Estimated by a model fitted to DFT

- Immm K2PtS2(011) on Pm-3m CsPbBr3(100): estimated r²SCAN+rVV10 ideal work of separation (W_sep) 0.44 J m-2
- TiSi2(021) [Cmcm]/cubic LuPd(100): estimated r²SCAN+rVV10 ideal work of separation (W_sep) 3.22 J m-2
- Pm-3m VIr3(100) on Pm-3m SrHg(100): estimated r²SCAN+rVV10 ideal work of separation (W_sep) 3.32 J m-2
- tetragonal WSi2(110)/corundum-type Mg4Nb2O9(0001): estimated r²SCAN+rVV10 (remark: this method failed a lab check: work of separation) ideal work of separation (W_sep) 0.87 J m-2
- Cmcm ScGe2(021) on I4/mmm In(001): estimated r²SCAN+rVV10 ideal work of separation (W_sep) 1.36 J m-2
- orthorhombic BiTi8O7(010)/monoclinic HfTe3(001): estimated r²SCAN+rVV10 ideal work of separation (W_sep) 1.25 J m-2
- tetragonal WSi2(110)/hexagonal Mg(0001): estimated r²SCAN+rVV10 ideal work of separation (W_sep) 2.28 J m-2
- fcc Cu(110)/B2 ErMg(110): estimated r²SCAN+rVV10 ideal work of separation (W_sep) 2.89 J m-2
- fcc Al(111)/orthorhombic Sn2S3(001): estimated r²SCAN+rVV10 (remark: this method failed a lab check: work of separation) ideal work of separation (W_sep) 0.78 J m-2
- Ni(001) deposited on antifluorite-type Na2O(110): estimated r²SCAN+rVV10 (remark: this method failed a lab check: a work of adhesion's change between two substrates) separation work 1.41 J m-2
- cubic SrSe(100)/antifluorite K2S(111): estimated r²SCAN+rVV10 ideal work of separation (W_sep) 0.34 J m-2
- α-MoGe2(001)/tetragonal YPO4(100): estimated r²SCAN+rVV10 (remark: this method failed a lab check: work of separation) ideal work of separation (W_sep) 1.18 J m-2
- Pbcn Mo2C(010) on I4/mmm NbPd3(101): estimated r²SCAN+rVV10 ideal work of separation (W_sep) 5.28 J m-2
- monoclinic Ba3P14(010)/cubic MgSe2(100): estimated r²SCAN+rVV10 ideal work of separation (W_sep) 0.38 J m-2
- hexagonal NiSb(10-11)/tetragonal BaNb7O9(001): estimated r²SCAN+rVV10 ideal work of separation (W_sep) 1.43 J m-2
- tetragonal Sn(101)/cubic TaN(100): estimated r²SCAN+rVV10 ideal work of separation (W_sep) 1.5 J m-2
- fcc Au(111)/corundum-type Mg4Nb2O9(0001): estimated r²SCAN+rVV10 (remark: this method failed a lab check: work of separation) ideal work of separation (W_sep) 0.85 J m-2
- cubic CoSi(110)/monoclinic PbTi3O7(100): estimated r²SCAN+rVV10 (remark: this method failed a lab check: work of separation) ideal work of separation (W_sep) 0.96 J m-2
- Al(111) deposited on ZrO2(001) (tetragonal zirconia type): estimated r²SCAN+rVV10 (remark: this method failed a lab check: a work of adhesion's change between two substrates) separation work 1.27 J m-2
- anti-ThCr2Si2-type Gd2BiO2(001)/rhombohedral Zr3O(10-11): estimated r²SCAN+rVV10 ideal work of separation (W_sep) 2.77 J m-2
- P63/mcm Zr5Al3C(10-10) on P4/mmm TiAl(001): estimated r²SCAN+rVV10 ideal work of separation (W_sep) 4.01 J m-2
- tetragonal La2O2Te(101)/orthorhombic La4O4Se3(100): estimated r²SCAN+rVV10 ideal work of separation (W_sep) 0.93 J m-2
- orthorhombic ScGe2(010)/tetragonal Hf2Si(211): estimated r²SCAN+rVV10 ideal work of separation (W_sep) 3.36 J m-2
- cubic SrPd2(110)/orthorhombic FeP2(101): estimated r²SCAN+rVV10 (remark: this method failed a lab check: work of separation) ideal work of separation (W_sep) 2.55 J m-2
- γ-Bi2MoO6(100)/orthorhombic PdS2(001): estimated r²SCAN+rVV10 ideal work of separation (W_sep) 0.45 J m-2
- monoclinic Ga2O3(100)/rhombohedral CuRhO2(10-11): estimated r²SCAN+rVV10 ideal work of separation (W_sep) 1.47 J m-2
- cubic NiMnSb(100)/tetragonal Nb4N5(001): estimated r²SCAN+rVV10 ideal work of separation (W_sep) 2.47 J m-2
- monoclinic Pd5B2(100)/B2 TbMg(110): estimated r²SCAN+rVV10 ideal work of separation (W_sep) 3.27 J m-2
- body-centered tetragonal In(001)/tetragonal BaAu2O4(112): estimated r²SCAN+rVV10 (remark: this method failed a lab check: work of separation) ideal work of separation (W_sep) 2.96 J m-2
- trigonal MgBr2(0001)/cubic PbTe(111): estimated r²SCAN+rVV10 ideal work of separation (W_sep) 0.16 J m-2
- orthorhombic ScSi(010)/β-YSF(0001): estimated r²SCAN+rVV10 (remark: this method failed a lab check: work of separation) ideal work of separation (W_sep) 1.28 J m-2
- cubic Rb2PtCl6(111)/rhombohedral B6P(01-12): estimated r²SCAN+rVV10 ideal work of separation (W_sep) 1.16 J m-2